Neural-network predictions for materials that may not exist.

ML-r2SCAN+rVV10 run on interface between Au (001) and LaPO4 (010) (remark: this method failed a lab check) finished: work of separation (WoS) = 0.53 J/m²